Estimates, from a fitted model

Columns: ML-estimated atomic volume Ω [Å³/atom]; ML-estimated total thermal conductivity [W/mK]; ML-estimated characteristic Debye temperature [K]
GaVMoO7 is 14.24 2.51 363
Sr7Ru4Br2O15 is 15.41 2.27 346
InTi4N3 is 11.89 7.3 611
CaNi is 21.7 47.3 279
Dy(LuS2)3 is 22.6 1.84 265
Al2N4O4Si3Sr (Cmc21) is 12.77 4.04 606
GaGeTe3 is 29.8 1.04 181
InCo4PbO7 is 11.99 3.31 359
KSr2GdTi4O12 (I4/mcm) is 12.07 2.28 535
Yb3Si2As4 is 22.5 2.47 241
Hf4V11S22 is 17.51 2.63 350
Ba3W2TiO9 is 13.30 2.74 423
LiZn2Co3O8 is 9.85 3.92 481
HfSbAu2 is 19.30 23.6 169
Cu4NiSi2Te7 is 25.0 1.89 216
SrVCuAs2O9 is 13.09 1.82 390